Surrogate-model predictions

α-quartz SiO2, Se replacing an O atom beside a B_Si substitution; ML-estimated HSE06 (remark: shallow levels aren't counted); +3/+1 charge-state transition energy above the VBM 0.55 eV
HfZrO4 (Pc), extra Cr atom between lattice sites as a nearest neighbour of substitutional S on the O site, an ordered alloy; ML-predicted HSE06 (remark: shallow levels aren't counted); thermodynamic 0/-1 level above the valence band 4.9 eV